Formula & Space group & Case & Functional & Surface formation energy [J/m2] \\
\hline
monoclinic magnesium nickel arsenide Mg$_3$Ni$_7$As$_4$ & C2/m, #12 & (40-1) surface plane & ML-r2SCAN meta-GGA & 1.1 \\
La2ZnO4 & P4/ncc & (001) surface & ML-r²SCAN+U+rVV10 & 1.1 \\
Co7AgB4 & Amm2 & (120) surface & ML-r2SCAN meta-GGA & 2.3 \\
monoclinic nickel cobalt antimonide NiCoSb$_4$ & P2$_1$/c, #14 & (102) surface plane & ML-r2SCAN meta-GGA & 0.8 \\
Yb2RuIrO6 & Fm-3m & (001) surface & ML-r2SCAN meta-GGA & 1.6 \\
rhombohedral samarium bismuth telluride SmBiTe$_3$ & R3m, #160 & (01-18) surface plane & ML-r²SCAN+rVV10 & 0.5 \\
monoclinic Sn$_3$AsTe$_2$ & C2/c, #15 & (310) surface plane & ML-r²SCAN+rVV10 & 0.4 \\
trigonal NaSb$_3$O$_8$ & P-3, #147 & (10-11) surface plane & ML-r2SCAN meta-GGA & 1.0 \\
Mn2CoRu & Fm-3m & (331) surface & ML-r2SCAN meta-GGA & 2.4 \\
tetragonal Sc-Bi compound Sc$_2$Bi & I4/mmm, #139 & (116) surface plane & ML-r²SCAN+rVV10 & 1.1 \\
triclinic hafnium tin oxide Hf$_7$SnO$_{16}$ & P-1, #2 & (101) surface plane & ML-r2SCAN meta-GGA & 1.4 \\
hexagonal Sc-Au-La compound ScAuLa & P6$_3$/mmc, #194 & (10-10) surface plane & ML-r2SCAN meta-GGA & 1.1 \\